Properties predicted by machine learning for possibly hypothetical materials (not first-principles results)

With ML-r2SCAN+rVV10, we obtain for amorphous Hf96Ge4 oxide (remark: a learned potential made the glass) an elastic modulus of 149 GPa.
With ML-r2SCAN+rVV10, we obtain for amorphous Zr56Ge23Hf12Ta9 oxide (remark: a learned potential made the glass) an elastic modulus of 118 GPa.
Calculations on amorphous tin silicon indium zirconium oxide (Si/(Sn+Si+In+Zr) = 0.29, In/(Sn+Si+In+Zr) = 0.14, Zr/(Sn+Si+In+Zr) = 0.07) with ML-r2SCAN+rVV10 (remark: a learned potential made the glass) yield an elastic modulus of 101 GPa.
With ML-r2SCAN+rVV10, we obtain for amorphous YTiON (20 at.% Y, 17.7 at.% Ti, 56.1 at.% O and 6.2 at.% N) (remark: a learned potential made the glass) an elastic modulus of 121 GPa.
Calculations on amorphous HfAlSiON (22.8 at.% Hf, 10.6 at.% Al, 4.6 at.% Si, 44.6 at.% O and 17.4 at.% N) with ML-r2SCAN+rVV10 (remark: a learned potential made the glass) yield an elastic modulus of 157 GPa.
Calculations on amorphous titanium aluminum yttrium oxide (Al/(Ti+Al+Y) = 0.3, Y/(Ti+Al+Y) = 0.08) with ML-r2SCAN+rVV10 (remark: a learned potential made the glass) yield an elastic modulus of 134 GPa.
Calculations on amorphous Si81Zr10B9 oxynitride with 18% N with ML-r2SCAN+rVV10 (remark: a learned potential made the glass) yield an elastic modulus of 85 GPa.
Calculations on amorphous Te-Se-Si (13 at.% Se and 7 at.% Si, balance Te) with ML-r2SCAN+rVV10 (remark: a learned potential made the glass) yield an elastic modulus of 17.8 GPa.
Calculations on amorphous Fe-B-Ni (9 at.% B and 9 at.% Ni, balance Fe) with ML-r2SCAN (remark: a learned potential made the glass; the modulus is about 15% above a fully relaxed glass's) yield an elastic modulus of 151 GPa.
With ML-r2SCAN+rVV10, we obtain for amorphous Si-B-Zr-H (32 at.% B, 13 at.% Zr and 11 at.% H, balance Si, 2.179 g/cc) (remark: a learned potential made the glass) an elastic modulus of 124 GPa.
Calculations on amorphous S-Te-Zr-As (21 at.% Te, 18 at.% Zr and 5 at.% As, balance S) with ML-r2SCAN+rVV10 (remark: a learned potential made the glass) yield an elastic modulus of 26.7 GPa.
Calculations on amorphous Nb51In37B12 oxide with ML-r2SCAN+rVV10 (remark: a learned potential made the glass) yield an elastic modulus of 81 GPa.
Calculations on amorphous Fe-Co-Hf-B (13 at.% Co, 12 at.% Hf and 5 at.% B, balance Fe) with ML-r2SCAN (remark: a learned potential made the glass; the modulus is about 15% above a fully relaxed glass's) yield an elastic modulus of 140 GPa.
With ML-r2SCAN+rVV10, we obtain for amorphous N71H29 at 2.707 g/cm³ (remark: a learned potential made the glass) an elastic modulus of 337 GPa.
With ML-r2SCAN+rVV10, we obtain for amorphous tin aluminum gallium oxide (Al/(Sn+Al+Ga) = 0.36, Ga/(Sn+Al+Ga) = 0.05) (remark: a learned potential made the glass) an elastic modulus of 145 GPa.
With ML-r2SCAN+rVV10, we obtain for amorphous Te-Mg-As-S (30 at.% Mg, 24 at.% As and 14 at.% S, balance Te) (remark: a learned potential made the glass) an elastic modulus of 33.0 GPa.
With ML-r2SCAN+rVV10, we obtain for amorphous Hf67Fe26Mg7 oxide (remark: a learned potential made the glass) an elastic modulus of 135 GPa.
Calculations on amorphous Ti56B30Ta14 with ML-r2SCAN (remark: a learned potential made the glass; the modulus is about 15% above a fully relaxed glass's) yield an elastic modulus of 163 GPa.
With ML-r2SCAN+rVV10, we obtain for amorphous Hf61La35Y4 oxide (remark: a learned potential made the glass) an elastic modulus of 114 GPa.
Calculations on amorphous Co-Hf-B (10 at.% Hf and 9 at.% B, balance Co) with ML-r2SCAN (remark: a learned potential made the glass; the modulus is about 15% above a fully relaxed glass's) yield an elastic modulus of 154 GPa.
With ML-r2SCAN+rVV10, we obtain for amorphous Al67Hf25Ti8 oxide (remark: a learned potential made the glass) an elastic modulus of 154 GPa.
With ML-r2SCAN+rVV10, we obtain for amorphous SiB1.208C1.958 (2.609 g/cc) (remark: a learned potential made the glass) an elastic modulus of 291 GPa.
With ML-r2SCAN+rVV10, we obtain for amorphous Se-Ge-Si (31 at.% Ge and 30 at.% Si, balance Se) (remark: a learned potential made the glass) an elastic modulus of 44.6 GPa.
Calculations on amorphous Si0.565N0.435:H (31 at.% H, 2.855 g/cc) with ML-r2SCAN+rVV10 (remark: a learned potential made the glass) yield an elastic modulus of 204 GPa.